{"formula": "BaHgO2", "sg": "Pnma", "xc": "ML-r²SCAN", "mean phonon frequency [cm-1]": 214}
{"formula": "MgSc2VO6", "sg": "P1", "xc": "ML-r²SCAN+U+rVV10", "mean phonon frequency [cm-1]": 387}
{"formula": "TlBaAsSe4", "sg": "P2_1/m", "xc": "ML-r²SCAN+rVV10", "mean phonon frequency [cm-1]": 116}
{"formula": "Co2ReAl", "sg": "Fm-3m", "xc": "ML-r²SCAN", "mean phonon frequency [cm-1]": 225}
{"formula": "Be7AlAsTe7", "sg": "Pmm2", "xc": "ML-r²SCAN+rVV10", "mean phonon frequency [cm-1]": 277}
{"formula": "Ag2MnSO6", "sg": "R3", "xc": "ML-r²SCAN+U", "mean phonon frequency [cm-1]": 398}
{"formula": "Mg4TiV7F48", "sg": "R-3", "xc": "ML-r²SCAN+U", "mean phonon frequency [cm-1]": 324}
{"formula": "La2CBr2", "sg": "R-3m", "xc": "ML-r²SCAN+rVV10", "mean phonon frequency [cm-1]": 155}
{"formula": "BaSn2Te2Pd", "sg": "P2_13", "xc": "ML-r²SCAN", "mean phonon frequency [cm-1]": 91}
{"formula": "NiAs2S6", "sg": "C2", "xc": "ML-r²SCAN+rVV10", "mean phonon frequency [cm-1]": 232}
{"formula": "ZnIrP", "sg": "I4_1md", "xc": "ML-r²SCAN", "mean phonon frequency [cm-1]": 202}
{"formula": "CdCaZnP2", "sg": "Cmc21", "xc": "ML-r²SCAN+rVV10", "mean phonon frequency [cm-1]": 186}
{"formula": "HgZnO2", "sg": "C2/m", "xc": "ML-r²SCAN", "mean phonon frequency [cm-1]": 272}
{"formula": "Sm2Re2O7", "sg": "P2_1/c", "xc": "ML-r²SCAN", "mean phonon frequency [cm-1]": 340}
{"formula": "3R-Lu2CCl2", "xc": "ML-r²SCAN+rVV10", "mean phonon frequency [cm-1]": 222}
{"formula": "Li3POS3", "sg": "Cmc2_1", "xc": "ML-r²SCAN", "mean phonon frequency [cm-1]": 331}